# Properties predicted by machine learning for materials that may not exist (not first-principles results)

1. In0.5625Ga0.4375As/InP on Ge(001): ML-HSE06+SOC (remark: this method failed a lab check) conduction band offset (InP relative to In₀.₅₆₂₅Ga₀.₄₃₇₅As) 0.27 eV
2. SiB₅C(20-1) slab [Cm], from the bulk band edges: ML-r²SCAN ionization potential 5.97 eV
3. RaCdSe2 [P-4m2]: ML-r2SCAN+rVV10 compression modulus 41.2 GPa
4. melt-quenched amorphous S₂₉Se₅₈Si₁₃: ML-r2SCAN+rVV10 (remark: a learned potential made the glass) tensile modulus 10.8 GPa